Calculated results with some random noise added

alpha-Al2O3 (space group R-3c), single Ga atom replacing Al next to one Hf atom in place of a host Al atom; approximate HSE06; association energy for Ga_Al(0) + Hf_Al(+1) → Ga_Al–Hf_Al(+1) -0.14 eV
wurtzite GaN (space group P63mc), C replacing a N atom paired with Zn substituting for Ga; approximate HSE06; complex binding energy, C_N(-1) + Zn_Ga(-1) → C_N–Zn_Ga(-2) -0.61 eV
zinc-blende SiGe (space group F-43m), As at a Si site paired with a vacancy on the Ge site, an ordered alloy; approximate HSE06 (remark: As_Si–v_Ge(-2) can rearrange into a lower defect; v_Ge(-3) can rearrange into a lower defect); binding energy of the pair in charge state -2 1.62 eV
CaF2 (space group Fm-3m), Na_Ca-Na_Ca complex; approximate HSE06; complex binding energy for total charge 0 0.33 eV
4H-SiC (space group P63mc), F_i defect as a nearest neighbour of Sc on the Si sublattice; approximate HSE06; neutral-state association energy 2.71 eV
InGaZnO4 (space group P2/m), Al on Ga's site next to a vacancy of Zn, an ordered alloy; approximate HSE06 (remark: the host may rearrange around Al_Ga–v_Zn(0); Al_Ga–v_Zn can rearrange into a lower defect; the host may rearrange around v_Zn(0)); binding energy in the neutral charge state 0.18 eV
wurtzite AlN, Ca on Al's site next to Hf on Al's site; approximate HSE06; reaction energy gain for Ca_Al(0) + Hf_Al(+1) → Ca_Al–Hf_Al(+1) -0.27 eV
cuprite Cu2O, 1NN complex of a vacancy left by a missing O atom with Mg substituting for Cu; approximate HSE06 (remark: Mg_Cu–v_O(0) has rearranged away from the named sites); binding energy (positive if they attract) (Mg_Cu(0) + v_O(0) → Mg_Cu–v_O(0)) 0.81 eV
zinc-blende GaAs, complex of Cu replacing a Ga atom and Sn substituting for Ga; approximate HSE06; binding energy for Cu_Ga(-1) + Sn_Ga(+1) → Cu_Ga–Sn_Ga(0) 0.5 eV
polar orthorhombic HfO2, 1NN complex of the La_Hf substitutional defect with the Sc-on-Hf substitution; approximate HSE06 (remark: the host may rearrange around La_Hf–Sc_Hf(0)); binding energy with pair and constituents neutral 0.83 eV
zinc-blende InP, substitutional O on the P sublattice next to P in place of one In atom; approximate HSE06; binding energy (positive if they attract) (Fermi level at the conduction band's bottom) 1.63 eV
h-BN (space group P63/mmc), complex of a N_B substitution and a vacancy on the boron site; approximate HSE06 (remark: the host may rearrange around N_B–v_B(-3); N_B–v_B(-3) may not be converged; v_B(-3) may not be converged; v_B can rearrange into a lower defect); binding energy of the complex formed via N_B(0) + v_B(-3) → N_B–v_B(-3) 1.21 eV
litharge-type SnO, Na_Sn-H_i complex; approximate HSE06; neutral binding energy 1.17 eV
α-quartz SiO2 (space group P3221), C on the O sublattice immediately neighbouring the S-on-O substitution; approximate HSE06; binding energy (positive if they attract) (between neutral defects) 0.88 eV
HfZrO4 (space group Pc), 1NN complex of N at a site normally held by O with the Y_Zr substitutional defect, an ordered alloy; approximate HSE06 (remark: the host may rearrange around N_O–Y_Zr(+4); N_O–Y_Zr(+4) may not be converged; the host may rearrange around N_O(+5); N_O(+5) may not be converged); binding energy (positive if they attract) (N_O(+5) + Y_Zr(-1) → N_O–Y_Zr(+4)) 0.93 eV
diamond-cubic Ge, first-neighbour pair formed by P occupying one Ge site and one Sb atom in place of a host Ge atom; approximate HSE06; association energy for P_Ge(+1) + Sb_Ge(+1) → P_Ge–Sb_Ge(+2) -0.13 eV
silicon, Ga_Si-Ni_i complex; approximate HSE06; defect-pair binding energy for Ga_Si(-1) + Ni_i(0) → Ga_Si–Ni_i(-1) 0.06 eV
wurtzite BeO (space group P63mc), vacancy left by a missing O atom directly beside one B atom in place of a host Be atom; approximate HSE06 (remark: B_Be–v_O(-5) can rearrange into a lower defect; B_Be–v_O(-5) is lower with its parts further apart; some electrons of B_Be–v_O(-5) may be the host's own; B_Be–v_O(-5) may not be converged; B_Be–v_O can rearrange into a lower defect); defect-pair binding energy for B_Be(-3) + v_O(-2) → B_Be–v_O(-5) 0.6 eV
bixbyite Y2O3, Ca on Y's site next to Ge on Y's site; approximate HSE06 (remark: some electrons of Ca_Y–Ge_Y(-3) may be the host's own; some electrons of Ge_Y(-2) may be the host's own); energy gain upon Ca_Y(-1) + Ge_Y(-2) → Ca_Y–Ge_Y(-3) -0.28 eV
tungstenite (WS2) (space group P63/mmc), N on the S site beside Cl substituting for S; approximate HSE06; binding energy of the complex formed via Cl_S(+1) + N_S(-1) → Cl_S–N_S(0) 0.89 eV
α-quartz GeO2 (space group P3121), substitutional Si on the Ge site and the Si-on-Ge substitution on neighbouring sites; approximate HSE06; binding energy for Si_Ge(0) + Si_Ge(0) → Si_Ge–Si_Ge(0) -0.04 eV
hafnon, HfSiO4, Si occupying one Hf site immediately neighbouring Si on the Hf sublattice; approximate HSE06 (remark: the host may rearrange around Si_Hf(+2)); binding energy (positive if they attract) (Si_Hf(+1) + Si_Hf(+2) → Si_Hf–Si_Hf(+3)) 1.6 eV
zinc-blende ZnSe, Al_Zn-In_Zn pair; approximate HSE06; Fermi-level-dependent binding energy at mid-gap -0.82 eV
molybdenite (MoS2) (space group P63/mmc), 1NN complex of a single Cl atom replacing S with N on the S sublattice; approximate HSE06; binding energy of the neutral pair 1.2 eV